| Formula | Space group | Case | Functional | γ_surf [J/m^2] |
|---|---|---|---|---|
| (001) Cs2PSe5 surface | P-1 | - | ML-DFT (r2SCAN) | 0.13 |
| (110) trimanganese silicide surface | P4/mmm | - | ML-DFT (PBEsol) | 2.81 |
| CaLa2O4 | P42/mbc | (201) surface | ML-DFT (r2SCAN) | 0.84 |
| (102) Hf2Zr2AlAu surface | P4/mmm | - | ML-DFT (r2SCAN) | 1.76 |